These calculated values have been blurred a little, so none is exact.

The approximate r2SCAN+rVV10 with HSE06 band edges data give the valence band discontinuity ΔE_v (positive if higher in RbTbSe2) for R-3m RbTbSe2(10-11) on Pmn21 Ag3AsS4(110) (remark: 4f levels left out) as 0.5 eV.
Result for C(100) (Fd-3m) grown on Rb2HgO2(001) (I4/mmm), approximate r2SCAN+rVV10 with HSE06 band edges level, valence band discontinuity ΔE_v (positive if higher in C): -1.40 eV.
The entry for I-42d CuBSe2(110) on R-3m Cs2O(0001) records the approximate r2SCAN+rVV10 with HSE06 band edges valence band discontinuity ΔE_v (positive if higher in CuBSe2) as -0.97 eV.
This section concerns Ga2O3(10-11) (R-3c) grown on BaO2(001) (I4/mmm), whose valence band discontinuity ΔE_v (positive if higher in Ga2O3) in approximate r2SCAN+rVV10 with HSE06 band edges is about -0.98 eV.
According to approximate r2SCAN+rVV10 with HSE06 band edges, the valence band discontinuity ΔE_v (positive if higher in TiPtGe) for TiPtGe(110) (F-43m) grown on CsPbBr3(110) (Pm-3m) equals -0.3 eV.
Here the valence band discontinuity ΔE_v (positive if higher in Bi12GeO20) for I23 Bi12GeO20(110) on Fm-3m HfO2(110) is given by approximate r2SCAN+rVV10 with HSE06 band edges as about 0.62 eV.
Approximate r2SCAN+rVV10 with HSE06 band edges puts the valence band discontinuity ΔE_v (positive if higher in Cu2O) for Cu2O(110) (Pn-3m) grown on Sc2Se3(001) (Fddd) at about 0.09 eV.
The approximate r2SCAN+rVV10 with HSE06 band edges valence band discontinuity ΔE_v (positive if higher in LaAlO3) for Pm-3m LaAlO3(110) on Pn-3m SiC2N4(110) is about 0.2 eV.
For a system consisting of Cm AlGa3N4(010) [wurtzite (11-20)] on Pbcn MgNb2O6(100), the approximate r2SCAN+rVV10 with HSE06 band edges valence band discontinuity ΔE_v (positive if higher in AlGa3N4) is about 1.7 eV.
Within approximate r2SCAN+rVV10 with HSE06 band edges, the valence band discontinuity ΔE_v (positive if higher in BaF2) for BaF2(110) (Fm-3m) grown on FeSi(110) (P213) comes to about -4.48 eV.
In this work, the valence band discontinuity ΔE_v (positive if higher in AgInO2) for R-3m AgInO2(01-12) on F-43m GaP(110) at the approximate r2SCAN+rVV10 with HSE06 band edges level is about -0.93 eV.
Approximate r2SCAN+rVV10 with HSE06 band edges | AgLaOS(001) (P4/nmm) grown on ZnGa2O4(100) (Fd-3m) | valence band discontinuity ΔE_v (positive if higher in AgLaOS) | about 2.1 eV
For the valence band discontinuity ΔE_v (positive if higher in La2O3) of La2O3(0001) (P-3m1) grown on RuAl2(001) (Fddd), approximate r2SCAN+rVV10 with HSE06 band edges yields -4.02 eV.
For LiO(10-10) (P63/mmc) grown on ZnSe(110) (F-43m), the valence band discontinuity ΔE_v (positive if higher in LiO) expected from approximate r2SCAN+rVV10 with HSE06 band edges is 1.53 eV.
For NaInSe2(01-12) (R-3m) grown on TaVO5(010) (Pnma), the valence band discontinuity ΔE_v (positive if higher in NaInSe2) at the approximate r2SCAN+rVV10 with HSE06 band edges level of theory is 1.37 eV.
